Estimated by a model fitted to DFT

I4/mmm Mn2Au(110) on Im-3m Na(100)
functional: ML-predicted r2SCAN+rVV10
work of separation W_sep: 1 J m-2